Properties predicted by machine learning for real and hypothetical materials (not calculations)

ML-HSE06 + SOC run on Cd₀.₃₁₂₅Hg₀.₆₈₇₅S/MgSe interface, coherently strained to (001)-oriented GaSb (remark: this method failed a lab check) finished: conduction band lineup (second layer measured from the first layer) = 1.72 eV
ML-HSE06 + SOC run on Ga₀.₁₂₅In₀.₈₇₅As/InP interface, coherently strained to (001)-oriented GaSb (remark: this method failed a lab check) finished: conduction band lineup (second layer measured from the first layer) = 0.48 eV